Estimates for ideal, clean interfaces

Formula  Functional  Remark  Interfacial work of separation [J/m²]
NiSi2(110) [Fm-3m] with a W2C(101) [Pbcn] overlayer  ML-r2SCAN+rVV10  -  3.35
Pnma Ru2Si(100) on P-4m2 AlInP2(100) [zincblende (110)]  ML-r2SCAN+rVV10  this method failed a lab check: work of separation  3.26
NbAu2(10-11) [P6/mmm] with a Ru(10-10) [P63/mmc] overlayer  ML-r2SCAN+rVV10  -  4.48
Fd-3m ZnAl2O4(100) on P42/nmc HfO2(001)  ML-r2SCAN+rVV10  -  2.98
In(101) [I4/mmm] with a TaGe2(0001) [P6222] overlayer  ML-r2SCAN+rVV10  -  1.68
Ccce AuSn4(001) on I41/amd Sn(101)  ML-r2SCAN+rVV10  -  0.99
MgGeAs2(001) [I-42d] with a UO3(110) [Pm-3m] overlayer  ML-r2SCAN+rVV10  -  1.44
YB6(111) with a CuPd(110) overlayer  ML-r2SCAN+rVV10  this method has passed no lab check, and failed one on pairs that react  2.63
CaMg2As2(0001) [P-3m1] with a WC(10-11) [P-6m2] overlayer  ML-r2SCAN+rVV10  this method failed a lab check: work of separation  2.11
SrZrO3(110) [Pm-3m] with a Ta2C(01-11) [P-3m1] overlayer  ML-r2SCAN+rVV10  this method failed a lab check: work of separation  1.8
Ba2BiSbO6(01-12) [R-3] with a SmSF(001) [P4/nmm] overlayer  ML-r2SCAN+rVV10  -  0.57
InNbO4(010) [P2/c] with a ScNbO4(010) [P2/c] overlayer  ML-r2SCAN+rVV10  -  2.03
CsH(110) [Fm-3m] with an AlP(110) [F-43m] overlayer  ML-r2SCAN+rVV10  -  0.82
TaO2(100) [P42/mnm] with a NbGe2(0001) [P6222] overlayer  ML-r2SCAN+rVV10  -  1.49
Pnma Cr3C(010) on C2/m NbAs2(001)  ML-r2SCAN+rVV10  -  4.83
Ag3PO4(100) [P-43n] with a Ta(110) [Im-3m] overlayer  ML-r2SCAN+rVV10  this method failed a lab check: work of separation  3.6
Pnma Cr3C(001) on Pm-3m YPt3(100)  ML-r2SCAN+rVV10  -  5.25
ScF3(100) [Pm-3m] with a Be(0001) [P63/mmc] overlayer  ML-r2SCAN+rVV10  this method failed a lab check: work of separation  0.5
Sn-ended Zr2SnC(0001) with a Mg(0001) overlayer  ML-r2SCAN+rVV10  this method has passed no lab check, and failed one on pairs that react  1.77
Ti2InN(0001) [P63/mmc] with a MgCu2(100) [Fd-3m] overlayer  ML-r2SCAN+rVV10  -  3.45
GaAs(110) [F-43m] with a VH2(110) [Fm-3m] overlayer  ML-r2SCAN+rVV10  this method failed a lab check: work of separation  1.52
P6/mmm YGa2(11-20) on F-43m GaAs(111)B  ML-r2SCAN+rVV10  this method failed a lab check: work of separation  1.94
HfS3(001) [P21/m] with an Al(111) [Fm-3m] overlayer  ML-r2SCAN+rVV10  this method failed a lab check: work of separation  0.68
Ga(010) on Ti-ended PbTiO3(100) (tetragonal perovskite structure)  ML-r2SCAN+rVV10  this method failed a lab check: a work of adhesion's change between two substrates  0.85
Ca2Al2O5(010) [Ima2] with a K(110) [Im-3m] overlayer  ML-r2SCAN+rVV10  this method failed a lab check: work of separation  0.65
TiH2(101) [I4/mmm] with a HfRu(100) [Pm-3m] overlayer  ML-r2SCAN+rVV10  -  3.52
Pb(001) on B-ended TiB2(0001) (aluminium diboride structure)  ML-r2SCAN+rVV10  this method has passed no lab check, and failed one on pairs that react  2.04
Pm-3m TbMg(100) on P4/mmm SrNb4O6(001)  ML-r2SCAN+rVV10  -  2.47
C2/m NbTe2(10-1) on P3221 SiO2(10-10)  ML-r2SCAN+rVV10  this method failed a lab check: work of separation  1.02
RbTbSe2(10-14) [R-3m] with a RbN3(001) [I4/mcm] overlayer  ML-r2SCAN+rVV10  -  0.5
ThTe(110) [Pm-3m] with a Ti2O(0001) [P-3m1] overlayer  ML-r2SCAN+rVV10  -  2.57
Ca3SiO(110) [Pnma] with an Al(111) [Fm-3m] overlayer  ML-r2SCAN+rVV10  this method failed a lab check: work of separation  1.2